compound; space group; method; remark; result
Nb33Si59N8 glass (density 2.717 g/cm³); -; ML-r2SCAN+rVV10; a learned potential made the glass; formation energy -0.1 eV/atom
Mg7As10; Fdd2; ML-r2SCAN+rVV10; -; bulk modulus 50 GPa